Estimated by a model fitted to DFT

Task: estimate the estimated HSE06 result for a F–Cd defect pair (FO–CdHf) in o-HfO2 (#29) (remark: shallow levels aren't counted).
Answer: transition level above valence band (+1/0) 0.9 eV